| Compound | Space group | Method | Result |
|---|---|---|---|
| YIrSe3 | P21/m | ML-r2SCAN with spin–orbit coupling | VB spin splitting 0.00 meV |
| MgCdNi6O14 | R-3 | ML-r2SCAN+U | strongest IR peak position 590 cm⁻¹ |
| GdGaO3 | R-3c | ML-r2SCAN shifted to the HSE06 gap | RI at 589 nm (polarization ⊥ c) 2.07 |
| Ca2AuZn2P3 | P63/mmc | ML-r2SCAN meta-GGA | Q_LSP (−ε′/ε″) at 633 nm 0.04 |
| Zr2N2Te | P21/m | ML-HSE06 hybrid DFT | birefringence Δn 0.333 |
| Cs2PbAt2Cl2 | I4/mmm | ML-r2SCAN+rVV10 shifted to the HSE06 gap | Abbe number Vd 9.7 |
| C24H26Ni | P-1 | ML-r2SCAN+rVV10 | Debye sound velocity vD 2.23 km s⁻¹ |
| Co5Bi6Sb4Rh5 | P4/mmm | ML-r2SCAN meta-GGA | mean imaginary part of the interband dielectric function from 800 to 2500 nm 37.6 |